Output of a DFT surrogate for possibly hypothetical materials

Formula	Space group	Method	Bulk modulus [GPa]
orthorhombic Ni$_{4}$Cu$_{2}$CdCaF$_{16}$	Cmmm	ML-r2SCAN+U	105
orthorhombic Bi$_{4}$Sn$_{4}$Ag$_{3}$NaSe$_{12}$	P2$_{1}$2$_{1}$2$_{1}$	ML-r2SCAN+rVV10	34.8
orthorhombic YNdSi$_{3}$S$_{9}$	Pmc2$_{1}$	ML-r2SCAN	40.9
tetragonal Pt$_{5}$HfGe	P4/mmm	ML-r2SCAN	225